| formula | symmetry | method | cohesive energy [eV/atom] |
|---|---|---|---|
| Cr3O8 | Pmma | ML-r2SCAN | 4.8 |